Surrogate-model predictions

When the Gd2Sn2O7(110)/La2Hf2O7(110) interface is calculated with ML-estimated r2SCAN+rVV10, the work of interfacial separation is 2.82 J m-2.